Estimated by a model fitted to DFT

At the ML-predicted HSE06 hybrid DFT level, the niobium–selenium complex (Nb_Al–Se_N) in wurtzite aluminum nitride shows a pair binding energy for Nb_Al^{0} + Se_N^{+1} ⇌ (Nb_Al–Se_N)^{+1} (energy cost of separating the pair) of 0.66 eV.
At the ML-estimated HSE06 hybrid DFT level, the complex formed by titanium incorporated on the zinc sublattice and a vanadium interstitial in wurtzite zinc oxide shows a pair binding energy for Ti_Zn^{+2} + vanadium_i^{+1} ⇌ (Ti_Zn–vanadium_i)^{+3} (energy cost of separating the pair) of -0.97 eV.
According to surrogate HSE06 hybrid DFT, the magnesium–selenium complex (Mg_Hf–Se_O) in ordered Hf0.5Zr0.5O2 (Pc) (ordered alloy structure) has a pair binding energy for Mg_Hf^{-2} + Se_O^{+4} ⇌ (Mg_Hf–Se_O)^{+2} (energy cost of separating the pair) of 3.11 eV.
According to estimated r2SCAN meta-GGA, migration of the oxygen interstitial in SiC (silicon carbide) (F-43m) (3C, q=+2) has a migration barrier of 3.39 eV.
According to ML-HSE06 hybrid DFT, the silicon–titanium complex (Si_In–Ti_In) in CuAu-I ordered In0.5Ga0.5As (ordered alloy structure) has a pair binding energy for Si_In^{+1} + Ti_In^{+1} ⇌ (Si_In–Ti_In)^{+2} (energy cost of separating the pair) of -0.31 eV.
According to surrogate HSE06 hybrid DFT, the aluminum–phosphorus complex (Al_Zn–P_Te) in ZnTe (zinc telluride) (F-43m) has a pair binding energy for Al_Zn^{+1} + P_Te^{-1} ⇌ (Al_Zn–P_Te)^{0} (energy cost of separating the pair) of 0.67 eV.
At the ML-estimated HSE06 hybrid DFT level, the niobium–titanium complex (Nb_In–Ti_In) in bixbyite indium(III) oxide shows a pair binding energy for neutral pair from neutral constituents (energy cost of separating the pair) of -0.5 eV.
According to estimated HSE06 hybrid DFT, the phosphorus–zirconium complex (P_N–Zr_B) in h-boron nitride (P6_3/mmc) has a pair binding energy for P_N^{0} + Zr_B^{-1} ⇌ (P_N–Zr_B)^{-1} (energy cost of separating the pair) of 1.61 eV.
According to ML-estimated HSE06 hybrid DFT, the complex formed by a chlorine interstitial and a vanadium interstitial in diamond cubic silicon (Fd-3m) has a pair binding energy for Cl_i^{0} + vanadium_i^{0} ⇌ (Cl_i–vanadium_i)^{0} (energy cost of separating the pair) of 1.41 eV.
According to ML-estimated r2SCAN meta-GGA, Ga migration by the vacancy mechanism in Nb (Im-3m) (bcc, on Nb's site, paired with a vacancy of Nb) has a migration barrier of 0.98 eV.
According to ML-HSE06 hybrid DFT, migration of the Si_O–V_O pair in Y2O3 (yttria) (Ia-3) (bixbyite, q=0) has a migration barrier of 2.46 eV.
At the ML-estimated HSE06 hybrid DFT level, Te on O's site next to interstitial H in Cu2O (Pn-3m) shows a pair binding energy for neutral pair from neutral constituents (energy cost of separating the pair) of 0.12 eV.